Machine-learning estimates for real and hypothetical materials:

formula & method & remark & n-type Schottky barrier height [eV] \\
\hline
Fm-3m Rh(111) on F-43m GaAs(110) & ML-r2SCAN+rVV10 with HSE06 band edges & this method failed a lab check & 0.49 \\
Ti3AlC(110) on top of SrHCl(001) & ML-r2SCAN+rVV10 with HSE06 band edges & this method failed a lab check & 0.78 \\
LaZn(110) on top of MgCN2(11-20) & ML-r2SCAN+rVV10 with HSE06 band edges & this method failed a lab check & 1.60 \\
Zr3Si(100) on top of tetragonal ZrO2(001) & ML-r2SCAN+rVV10 with HSE06 band edges & this method failed a lab check & 1.01 \\
ZrN(100) on top of rhombohedral GeTe(11-20) & ML-r2SCAN+rVV10 with HSE06 band edges & this method failed a lab check & 0.47 \\
Y2C(10-14) on top of YF3(010) & ML-r2SCAN+rVV10 with HSE06 band edges & this method failed a lab check & 2.23 \\
P6/mmm LaGa2(0001) on Cmc21 Y3GaO6(110) & ML-r2SCAN+rVV10 with HSE06 band edges & this method failed a lab check & 1.12 \\
Nb2Se(100) on top of Sr3As4(010) & ML-r2SCAN+rVV10 with HSE06 band edges & this method failed a lab check & 0.45 \\
P6/mmm HfB2(10-11) on F-43m ZnO(110) & ML-r2SCAN+rVV10 with HSE06 band edges & this method failed a lab check & -0.08 \\
NbRu(101) on top of GaP(110) & ML-r2SCAN+rVV10 with HSE06 band edges & this method failed a lab check & 1.02 \\
Ni(100) on top of XeF3(10-1) & ML-r2SCAN+rVV10 with HSE06 band edges & this method failed a lab check & 1.81 \\
Sn(100) on top of MgO(100), fit 2 & ML-r2SCAN+rVV10 with HSE06 band edges & this method failed a lab check & 4.11 \\